Neural-network predictions for real and hypothetical materials (not simulated directly):

When the Va_Sr⁰ defect in SrPdZn₄ (R32) (in the strontium-rich limit) is calculated with ML-r²SCAN, the formation energy is 2.58 eV.
We ran ML-r²SCAN+rVV10 on the Va_Al⁰ defect in Al₃AsSe₆ (P1̄) (in the aluminum-rich limit) and found that its formation energy is 3.56 eV.